Within ML-r2SCAN meta-GGA, monoclinic Y6ZnRh7 intermetallic (#10) is found to have a plasma energy in r2SCAN of 3.8 eV.
a Re2P/Ge(001) Schottky contact was studied in ML-r2SCAN meta-GGA, where its interface energy equals 1.4 J/m².
The (110) face of orthorhombic magnesium gallium oxide (MgGa2O4) (#74) (from the bulk band edges) was studied in ML-r2SCAN meta-GGA, where its ionization energy equals 6.6 eV.
tetragonal Cs2RbPaF8 (cesium rubidium protactinium fluoride) (#119) (calculated at 300 K) was studied in ML-r2SCAN meta-GGA, where its isotopically pure lattice thermal conductivity equals 0.8 W/(m K).
monoclinic ZnGa2AlS6 (zinc gallium aluminum sulfide) (#15) was studied in ML-r2SCAN meta-GGA (remark: without LO-TO splitting), where its top optical phonon equals 421 cm-1.
Within an ML model of a dielectric-dependent hybrid+SOC, Y0.5Bi0.5ScO3/SrTiO3 on SrZr0.75Sn0.25O3(001) (remark: this method failed a lab check) is found to have a hole barrier from the first layer into the second of 0.3 eV.
Within ML-r2SCAN meta-GGA, tetragonal SrPd2Ge2 (strontium palladium germanide) (#139) is found to have a phonon-limited resistivity at 300 K of 29 μΩ cm.
A dilute Ga solute in Ta (Im-3m) was studied in ML-r2SCAN meta-GGA, where its heat of solution from its element equals -0.4 eV.